Machine-learning estimates, not calculations

P6/mmm LaZn5(0001) on P6/mmm HfB2(0001) by ML-r2SCAN+rVV10 => work of separation 4.46 J/m2
P-3m1 MgI2(0001) on Fd-3m C(111) by ML-r2SCAN+rVV10 => work of separation 0.66 J/m2